ML estimates for possibly hypothetical materials.

Pnnm CuSe2(101) on F-43m GaAs(111)B
functional: ML-r2SCAN+rVV10
remark: this method failed a lab check
work of separation: 0.96 J/m²